Rough figures, taken from calculations and perturbed at random.

Note on a copper tungsten sulfide/indium monoselenide heterobilayer: band offset CBM(Cu₂WS₄) − CBM(InSe) with approximate r²SCAN+rVV10 with HSE06 band edges is 0.05 eV.
Question: For CaI2 on phosphorene, what is the band offset CBM(CaI₂) − CBM(phosphorene) in approximate r²SCAN+rVV10 with HSE06 band edges? Answer: 0.59 eV.
Going by approximate r²SCAN+rVV10 with HSE06 band edges, the band offset CBM(BiOCl) − CBM(Mo₀.₇₅W₀.₂₅Se₂) for a bismuth oxychloride/MoₓW₁₋ₓSe₂ (x = 0.75) heterobilayer should be about -0.9 eV.
The approximate r²SCAN+rVV10 with HSE06 band edges result for the band offset CBM(Mo₀.₅W₀.₅Te₂) − CBM(BiTeI) of a MoₓW₁₋ₓTe₂ (x = 0.5)/bismuth telluroiodide heterobilayer (remark: unreliable, as it has next to no gap) is 1.89 eV.
We consider an aluminum oxychloride/MoSi₂N₄ heterobilayer, for which the approximate r²SCAN+rVV10 with HSE06 band edges band offset CBM(AlOCl) − CBM(MoSi₂N₄) is about 1.78 eV.
The value we adopt for the approximate r²SCAN+rVV10 with HSE06 band edges band offset CBM(LaOBr) − CBM(MoSe₂) of a lanthanum oxybromide/molybdenum diselenide heterobilayer is about 1.5 eV.
Method: approximate r²SCAN+rVV10 with HSE06 band edges; property: band offset CBM(WSeTe) − CBM(WSSe); structure: a WSeTe/WSSe heterobilayer; value: about 0.23 eV.
Result for phosphorene on PbFI, approximate r²SCAN+rVV10 with HSE06 band edges level, band offset CBM(phosphorene) − CBM(PbFI): about -0.1 eV.
System: a calcium iodide/tin monosulfide heterobilayer; functional: approximate r²SCAN+rVV10 with HSE06 band edges; band offset CBM(CaI₂) − CBM(SnS): 0.6 eV.
Q: What is the approximate r²SCAN+rVV10 with HSE06 band edges band offset CBM(Mg(OH)₂) − CBM(MoSi₂N₄) for Mg(OH)2 on MoSi2N4? A: 2.49 eV.
Checked the approximate r²SCAN+rVV10 with HSE06 band edges band offset CBM(GaSe) − CBM(PbBi₂Te₄) for GaSe on PbBi2Te4 and got 1.6 eV.
Going by approximate r²SCAN+rVV10 with HSE06 band edges, the band offset CBM(Mo₀.₇₅W₀.₂₅Te₂) − CBM(WTeSe) for a MoₓW₁₋ₓTe₂ (x = 0.75)/WTeSe heterobilayer should be about 0.04 eV.
Note on a calcium iodide/phosphorene heterobilayer: band offset CBM(CaI₂) − CBM(phosphorene) with approximate r²SCAN+rVV10 with HSE06 band edges is 1.20 eV.
